These calculated values have been blurred a little, so none is exact

compound  symmetry  system  theory  remark  result
low quartz (SiO2)  -  F-on-O substitution immediately neighbouring the O vacancy  approximate HSE06  -  fixed-charge binding energy for F_O(-1) + v_O(0) → F_O–v_O(-1) 0.15 eV
monoclinic HfO2  P21/c  one N atom in an interstitial position and the Nb_Hf substitutional defect side by side  approximate HSE06  Nb_Hf–N_i can rearrange into a lower defect; N_i can rearrange into a lower defect  binding energy (positive if they attract) (between neutral defects) 1.8 eV
InGaZnO4  P2/m  Sn_Ga substitutional defect in the first coordination shell of Zn on the Ga sublattice, an ordered alloy  approximate HSE06  -  neutral-state association energy 2.73 eV
anatase TiO2  -  nearest-neighbour pair of the V_Ti defect and the O vacancy  approximate HSE06  the host may rearrange around v_O–v_Ti(+2); a lower state of v_O–v_Ti(+2) may be missing; the host may rearrange around v_Ti(0)  binding energy (positive if they attract) (v_O(+2) + v_Ti(0) → v_O–v_Ti(+2)) 0.25 eV
litharge-type SnO  -  F_O-Ga_Sn pair  approximate HSE06  -  binding energy (positive if they attract) (Fermi level at the valence band's top) 0.29 eV
germanium  -  P_Ge-H_i pair  approximate HSE06  -  Fermi-level-dependent binding energy at the valence band's top 0.55 eV
4H-SiC  -  nearest-neighbour pair of one C atom in an interstitial position and S occupying one C site  approximate HSE06  S_C–C_i(-1) has rearranged away from the named sites  binding energy for E_F pinned at the conduction band's bottom 1.91 eV
w-AlN  -  Ca_Al-Ca_Al pair  approximate HSE06  -  energy gain upon Ca_Al(-1) + Ca_Al(0) → Ca_Al–Ca_Al(-1) 0.06 eV
BN  F-43m  Si substituting for B as a nearest neighbour of Si on the B sublattice  approximate HSE06  -  binding energy associated with Si_B(-1) + Si_B(+1) → Si_B–Si_B(0) 1.86 eV
β-Ga2O3  -  Ge_Ga-Ti_Ga pair  approximate HSE06  -  binding energy of the neutral pair -0.01 eV
rhombohedral LaAlO3  -  O vacancy and a single H interstitial side by side  approximate HSE06  the atom fills the vacancy  neutral-state association energy 3.75 eV
zircon-type ZrSiO4  -  Y on the Zr sublattice with the La_Zr substitutional defect as its nearest neighbour  approximate HSE06  -  binding energy of the neutral pair 0.17 eV
zinc-blende AlAs  -  oxygen atom occupying an arsenic site paired with silicon replacing an aluminum atom  approximate HSE06  -  binding energy (attraction positive) for O_As(+1) + Si_Al(+1) → O_As–Si_Al(+2) -0.66 eV
diamond  -  sulfur at a carbon site next to sulfur on the carbon site  approximate HSE06  -  reaction energy gain for S_C(0) + S_C(+1) → S_C–S_C(+1) 1.39 eV
HfZrO4  Pc  Sr_Hf-Ti_Hf pair, an ordered alloy  approximate HSE06  the host may rearrange around Sr_Hf–Ti_Hf(0)  binding energy (positive if they attract) (Sr_Hf(0) + Ti_Hf(0) → Sr_Hf–Ti_Hf(0)) 0.63 eV
hafnon, HfSiO4  -  N atom occupying an O site next to a P atom occupying a Si site  approximate HSE06  N_O–P_Si(+5) may not be converged  energy gain upon N_O(+4) + P_Si(+1) → N_O–P_Si(+5) -0.63 eV
wurtzite GaN  -  S on the N site beside a Li atom occupying a Ga site  approximate HSE06  -  binding energy of the neutral pair 3.79 eV
cubic In2O3  -  1NN complex of Al occupying one In site with C occupying one O site  approximate HSE06  Al_In–C_O(+6) may not be converged; C_O(+6) may not be converged  binding energy (positive if they attract) (Fermi level at the host's own trapped hole's level) 0.9 eV
wurtzite ZnO  -  Ga_Zn-V_O complex  approximate HSE06  -  binding energy when E_F lies at the valence band's top -1.16 eV
zinc-blende GaP  -  substitutional Te on the P sublattice next to Te substituting for P  approximate HSE06  the host may rearrange around Te_P–Te_P(0)  binding energy when E_F lies at the conduction band's bottom 0.4 eV
α-Al2O3  R-3c  Ga substituting for Al as a nearest neighbour of a vacant Al site  approximate HSE06  Ga_Al–v_Al(+2) can rearrange into a lower defect; Ga_Al–v_Al can rearrange into a lower defect; v_Al(+2) can rearrange into a lower defect; the host may rearrange around v_Al(+2); v_Al can rearrange into a lower defect  pair binding energy at total charge +2 -0.2 eV
β-Si3N4  -  Al_Si-V_N pair  approximate HSE06  -  binding energy (attraction positive) for Al_Si(-1) + v_N(+3) → Al_Si–v_N(+2) 2.55 eV
quartz-type GeO2  -  N on the O site beside a F_O substitution  approximate HSE06  F_O–N_O(0) has rearranged away from the named sites  binding energy of the neutral pair 3.92 eV
CaF2  Fm-3m  single H interstitial next to the O-on-F substitution  approximate HSE06  the host may rearrange around O_F(+1)  stabilization energy of the pair in O_F(+1) + H_i(+1) → O_F–H_i(+2) -0.12 eV